ZrBeB2W2 (space group P2/m); ML-GGA-PBEsol; bulk modulus: 265 GPa